## Sr3Ag2Au (space group #65), (150) surface
ML-RPBE results
ΔE_H (RPBE): -0.22 eV

## KPb (space group I41/acd)
ML-r2SCAN meta-GGA results
mh*: 0.42 m_e

## amorphous Sn81Si19 oxide
ML-r2SCAN+rVV10 results
remark: a learned potential made the glass
density (d): 5.73 g cm⁻³

## TmNiSn (space group #189), diffusion of interstitial Ni, path: the easiest
ML-r2SCAN on a learned potential's paths results
E_mig: 0.62 eV

## amorphous Bi9Sb5Te72Se14 (at.%)
ML-r2SCAN+rVV10 results
remark: a learned potential made the glass
ΔEf: 0.04 eV/atom

## I-42d CuBS2(101) on P3221 SiO2(10-11), fit 2
ML-r2SCAN+rVV10 with HSE06 band edges results
valence band offset Ev(CuBS2) − Ev(SiO2): 3.60 eV

## H-phase Ti2AlN(0001) deposited on cubic ScPtSb(110)
ML-r2SCAN+rVV10 with HSE06 band edges results
remark: this method failed a lab check
n-type barrier height: 0.76 eV

## CeMgSbN (space group #129), at 300 kelvin
ML-r2SCAN meta-GGA results
isotopically pure κph: 6.2 W/m-K

## Pm-3m HfRu(110) on R-3c AlF3(01-12)
ML-r2SCAN+rVV10 with HSE06 band edges results
remark: this method failed a lab check
n-type barrier height: 3.08 eV

## Cd2SiGeP4 (space group #5)
ML-r2SCAN+rVV10 results
shear modulus μ: 40.1 GPa

## monolayer Sb2Te3 on RhTe2
ML-r2SCAN+rVV10 results
Wad (unrelaxed): 0.35 J/m^2

## BaAl2Te4 (space group #97)
ML-r2SCAN meta-GGA results
ε(0): 9.8

## La2Mg18Al3Ag3 (space group #12), (101) surface
an ML model of the study of adsorption in HSE06 (starting from r2SCAN's structures) results
adsorption energy E_ads of F at the HSE06 level: -2.41 eV

## Ag2InAlO4 (space group #164), O vacancy (V_O)
ML-DD-RSH-CAM results
remark: further charges may be stable
transition level ε(+1/0) measured from the VBM: 1.65 eV

## Li13Cr3Mn2Ni10HF10 (space group P4/mmm)
ML-r2SCAN meta-GGA results
shear modulus μ: 63 GPa

## Hg4Sn2Te5Se3 (space group #4)
ML-HSE06 hybrid DFT results
optical dielectric constant: 10.1